Task: estimate the ML-r²SCAN+rVV10 result for the ThN(100)/Na3As(0001) interface (remark: this method failed a lab check).
Answer: work per unit area to separate the interface into two free surfaces 0.61 J/m^2

Q: What does ML-r²SCAN+rVV10 with HSE06 band edges give for Fm-3m Cu(111) on Fm-3m AgCl(100) (remark: this method failed a lab check)?
A: The ΦBn is 0.97 eV.

Task: estimate the ML-DFT-r2SCAN result for Hf3Ru8 (space group R-3m).
Answer: K0 247 GPa

Task: estimate the ML-r²SCAN with HSE06 band edges result for a W vacancy in BaO10W3 (space group P21/c, No. 14) (remark: further charges may be stable).
Answer: transition level ε(+/0) measured from the VBM 1.38 eV

Task: estimate the ML-DFT-r2SCAN result for C2Cu3FeN6Sr4 (space group Pm, No. 6).
Answer: heat of formation -0.58 eV atom⁻¹

Q: What does ML-DFT-r2SCAN give for a pair of Al_P and P_Al antisite defects in aluminum metaphosphate (space group C2/c, No. 15) (charge: 0)?
A: The site-exchange energy for two neighboring atoms is 3.05 eV.

Task: estimate the ML-r²SCAN+rVV10 result for the TaRu(101)/CsS(010) interface (remark: this method failed a lab check).
Answer: work per unit area to separate the interface into two free surfaces 1.90 J/m^2

Task: estimate the ML-DFT-r2SCAN result for AlInPd6 (space group P63/m, No. 176).
Answer: shear modulus μ 43.0 GPa

Q: What does ML-DFT-PBEsol give for Ca7CuNi8O16 (310) (space group Cmme, No. 67)?
A: The ionization energy is 3.55 eV.

Task: estimate the ML-r²SCAN on a learned potential's paths result for interstitial Y diffusion in As3K4Te3Y3 (space group C2, No. 5) (path: the easiest).
Answer: diffusion energy barrier 1.13 eV

Q: What does ML-r²SCAN+rVV10 with HSE06 band edges give for PdS2 monolayer supported on Pt(110) (remark: this method failed a lab check)?
A: The ΦBn is 0.79 eV.

Task: estimate the ML-r²SCAN+rVV10 result for GaSe monolayer supported on Re(0001).
Answer: rigid work of separation 1.00 J/m^2

Task: estimate the ML-DFT-r2SCAN result for C10H11N3O (space group Cc, No. 9).
Answer: high-frequency dielectric constant ε∞ 2.93

Task: estimate the ML-r²SCAN+rVV10 result for the Y3Ge4(001)/tetragonal PbTiO3(100) interface (remark: this method failed a lab check).
Answer: work per unit area to separate the interface into two free surfaces 1.93 J/m^2

Task: estimate the ML-DFT-r2SCAN result for Ir2KN2 (space group I4/mcm, No. 140).
Answer: heat of formation 0.04 eV atom⁻¹

Task: estimate the ML-r²SCAN+rVV10 result for AlIrSe3 (102) (space group Pnma, No. 62).
Answer: surface formation energy 0.66 J/m^2